# Learned estimates of DFT results (not first-principles results)

## amorphous SbSe (atomic ratio Sb:Se = 41:59)
ML-r2SCAN+rVV10 results
remark: a learned potential made the glass
material density: 5.22 g/cc

## amorphous Al–Sr–Ba–Ca–O–N (30.1 at.% Al, 7 at.% Sr, 6 at.% Ba, 3.2 at.% Ca, 38.1 at.% O and 15.6 at.% N)
ML-r2SCAN+rVV10 results
remark: a learned potential made the glass
material density: 3.75 g/cc

## (SnO2)0.734(Ta2O5)0.165(In2O3)0.101 glass
ML-r2SCAN+rVV10 results
remark: a learned potential made the glass
material density: 7.05 g/cc

## amorphous Si58B42 oxynitride with 39% N
ML-r2SCAN+rVV10 results
remark: a learned potential made the glass
material density: 2.29 g/cc

## amorphous CoZrFe (atomic ratio Co:Zr:Fe = 81:12:7)
ML-r2SCAN results
remark: a learned potential made the glass
material density: 8.45 g/cc

## amorphous WCuHfN (atomic ratio W:Cu:Hf:N = 52:30:11:7)
ML-r2SCAN results
remark: a learned potential made the glass
material density: 15.24 g/cc

## amorphous Hf$_{16}$Ca$_{13.4}$Sr$_{12.6}$O$_{58}$
ML-r2SCAN+rVV10 results
remark: a learned potential made the glass
material density: 5.86 g/cc

## amorphous Co78Y13Ta9 oxide
ML-r2SCAN+rVV10 results
remark: a learned potential made the glass
material density: 6.04 g/cc

## amorphous Sr–Nb–Ca–O–N (20.8 at.% Sr, 12.7 at.% Nb, 11.8 at.% Ca, 35.6 at.% O and 19.2 at.% N)
ML-r2SCAN+rVV10 results
remark: a learned potential made the glass
material density: 4.22 g/cc

## amorphous Ta68Hf19Zr13 oxide
ML-r2SCAN+rVV10 results
remark: a learned potential made the glass
material density: 7.70 g/cc

## amorphous Ti$_{15.1}$Ge$_{9.6}$Ta$_{7.4}$O$_{67.9}$
ML-r2SCAN+rVV10 results
remark: a learned potential made the glass
material density: 4.91 g/cc

## amorphous Ta$_{24.5}$Bi$_{5.7}$O$_{69.8}$
ML-r2SCAN+rVV10 results
remark: a learned potential made the glass
material density: 7.86 g/cc

## amorphous Zn42Sb42Ga16 oxide
ML-r2SCAN+rVV10 results
remark: a learned potential made the glass
material density: 5.83 g/cc

## amorphous Y89Al11 oxynitride with 48% N
ML-r2SCAN+rVV10 results
remark: a learned potential made the glass
material density: 4.89 g/cc

## amorphous Al–Hf–Si–O–N (25 at.% Al, 11.4 at.% Hf, 5.9 at.% Si, 28.8 at.% O and 28.8 at.% N)
ML-r2SCAN+rVV10 results
remark: a learned potential made the glass
material density: 5.35 g/cc

## amorphous FeCoB (atomic ratio Fe:Co:B = 35:20:45)
ML-r2SCAN results
remark: a learned potential made the glass
material density: 7.02 g/cc

## amorphous In$_{28.2}$Sn$_{4.7}$Zn$_{3.5}$Ti$_{2.7}$O$_{60.8}$
ML-r2SCAN+rVV10 results
remark: a learned potential made the glass
material density: 6.60 g/cc

## amorphous Hf–Al–Zr–Mg–O–N (22.8 at.% Hf, 7.6 at.% Al, 7.6 at.% Zr, 6.7 at.% Mg, 8.3 at.% O and 47 at.% N)
ML-r2SCAN+rVV10 results
remark: a learned potential made the glass
material density: 7.57 g/cc

## amorphous Cr79B12Si9
ML-r2SCAN results
remark: a learned potential made the glass
material density: 6.42 g/cc

## amorphous Si$_{25}$P$_{5.3}$Al$_{2.6}$O$_{67.1}$
ML-r2SCAN+rVV10 results
remark: a learned potential made the glass
material density: 2.27 g/cc

## amorphous Cu78Si12Zr10
ML-r2SCAN results
remark: a learned potential made the glass
material density: 8.02 g/cc

## amorphous Ge13Sb20Ti67
ML-r2SCAN+rVV10 results
remark: a learned potential made the glass
material density: 5.43 g/cc

## amorphous Al–Si–La–O–N (27.2 at.% Al, 8.7 at.% Si, 3.6 at.% La, 54.5 at.% O and 6.1 at.% N)
ML-r2SCAN+rVV10 results
remark: a learned potential made the glass
material density: 3.39 g/cc

## amorphous BTeS (atomic ratio B:Te:S = 23:63:14)
ML-r2SCAN+rVV10 results
remark: a learned potential made the glass
material density: 4.68 g/cc

## amorphous GeTeSe (atomic ratio Ge:Te:Se = 29:22:49)
ML-r2SCAN+rVV10 results
remark: a learned potential made the glass
material density: 4.54 g/cc

## amorphous Ge$_{23}$B$_{12.4}$O$_{64.6}$
ML-r2SCAN+rVV10 results
remark: a learned potential made the glass
material density: 3.14 g/cc

## amorphous W81Au19 oxide
ML-r2SCAN+rVV10 results
remark: a learned potential made the glass
material density: 6.05 g/cc

## amorphous Zr$_{20}$Hf$_{8.3}$Si$_5$O$_{66.7}$
ML-r2SCAN+rVV10 results
remark: a learned potential made the glass
material density: 6.03 g/cc

## amorphous Zn$_{32.7}$Ge$_{6.2}$Si$_{3.1}$Zr$_{2.2}$O$_{55.8}$
ML-r2SCAN+rVV10 results
remark: a learned potential made the glass
material density: 5.10 g/cc

## amorphous MnCrB (atomic ratio Mn:Cr:B = 78:3:19)
ML-r2SCAN results
remark: a learned potential made the glass
material density: 6.13 g/cc

## amorphous Hf$_{32.4}$Ba$_{1.4}$O$_{66.2}$
ML-r2SCAN+rVV10 results
remark: a learned potential made the glass
material density: 9.28 g/cc

## amorphous Al$_{25.3}$Hf$_{8.1}$La$_5$O$_{61.6}$
ML-r2SCAN+rVV10 results
remark: a learned potential made the glass
material density: 5.24 g/cc